# Surrogate-model predictions for possibly hypothetical materials (not simulated directly)

| Compound | Symmetry | Case | Theory | Remark | Result |
|---|---|---|---|---|---|
| R$\bar{3}$m Bi$_{4}$Se$_{3}$ (0001)/P$\bar{4}$m2 InGaP$_{2}$ (001) [zincblende (100)] interface | - | - | ML-r2SCAN+rVV10 with HSE06 band edges | this method failed a lab check | electron barrier 1.44 eV |
| TiEr$_{2}$O$_{5}$ | C2/c | - | ML-HSE | - | electronic permittivity 4.07 |
| Ga$_{4}$Cu$_{2}$PdBa(01$\bar{1}$1) | P3m1 | - | ML-r²SCAN | - | surface energy 0.87 J/m² |
| crystalline Pt$_{3}$Nb in contact with a-Al$_{2}$O$_{3}$ | - | - | ML-r²SCAN | a learned potential made the glass; this method failed a lab check | effective work function 4.97 eV |
| R3m MoS$_{2}$ (0001) covered by R$\bar{3}$m Al$_{4}$C$_{3}$ (0001) | - | - | ML-r2SCAN+rVV10 | this method failed a lab check | work of separation 0.54 J/m² |
| InSnPd$_{4}$ | Ia$\bar{3}$d | - | ML-r²SCAN | - | predicted band gap 0.00 eV |
| Au$_{4}$Cu$_{2}$Be$_{4}$Sc$_{3}$Li(001) | P2$_{1}$/m | - | ML-r²SCAN | - | surface energy 1.28 J/m² |
| half-Heusler ZnLiP(111) | - | - | ML-r²SCAN | - | ionization energy 3.67 eV |
| Pm-3m YPd3(100) on F-43m VFeSb(100) | - | - | ML-r2SCAN+rVV10 with HSE06 band edges | this method failed a lab check | electron barrier 0.69 eV |
| GaCo$_{6}$Fe(0001) | P$\bar{6}$m2 | - | ML-r²SCAN | - | work function 4.85 eV |
| SnAuY(100) | F$\bar{4}$3m | from the bulk band edges | ML-HSE | - | ionization energy 3.85 eV |
| Ag$_{3}$Nb$_{2}$Sc$_{3}$Zr | P4/nmm | - | ML-r²SCAN | - | bulk modulus 99 GPa |
| Pnnm CaBr$_{2}$ (010) covered by P$\bar{6}$2m Pd$_{2}$Si (0001), fit 2 | - | - | ML-r2SCAN+rVV10 | this method failed a lab check | work of separation 0.50 J/m² |
| Fm$\bar{3}$m CaF$_{2}$ (111) covered by R$\bar{3}$m Sb (0001) | - | - | ML-r2SCAN+rVV10 | this method failed a lab check | work of separation 0.23 J/m² |
| Rb$_{3}$Ba$_{2}$W$_{2}$O$_{12}$As(10$\bar{1}$) | P2$_{1}$/m | from the bulk band edges | ML-r²SCAN | - | ionization energy 5.11 eV |
| PbZrO$_{3}$/K$_{0.5}$Ag$_{0.5}$Ta$_{0.25}$Nb$_{0.75}$O$_{3}$ on a (001) Ca$_{0.5}$Pb$_{0.5}$HfO$_{3}$ substrate | - | - | an ML model of a dielectric-dependent hybrid+SOC | this method failed a lab check | electron barrier from the first layer into the second -1.11 eV |
| Hf4 Mo1 Te4 W1 | Cmmm | - | ML-r2SCAN+rVV10, quasi-harmonic to first order | - | mean linear thermal expansion at 300 K by r2SCAN 9.4 10⁻⁶/K |
| PdNi$_{4}$Sc(210) | F$\bar{4}$3m | - | ML-r²SCAN | - | surface energy 2.24 J/m² |
| V$_{4}$Sc$_{11}$O$_{26}$ | P1 | - | ML-r2SCAN+U | - | formation energy -3.39 eV per atom |
| I4/mmm PbF$_{4}$ (001)/I$\bar{4}$3d Sc$_{4}$C$_{3}$ (100) | - | - | ML-r2SCAN+rVV10 with HSE06 band edges | - | valence offset (film less substrate) -3.58 eV |
| Ba9In9Ni29Ir6Pt6 | P1 | - | ML-r²SCAN | - | phonon-limited resistivity at 300 K 86 μΩ cm |
| Ga$_{2}$ScN$_{3}$(012) | Pmn2$_{1}$ | - | ML-r²SCAN | - | ionization energy 4.99 eV |
| L12 Co$_{3}$V(110) | - | - | ML-r²SCAN | - | work function 4.41 eV |
| Sn$_{2}$Co$_{3}$La$_{5}$K$_{5}$S$_{15}$ | R3m | absolute temperature 300 K | ML-r2SCAN+rVV10 | - | isotopically pure lattice thermal conductivity 0.99 W/(m K) |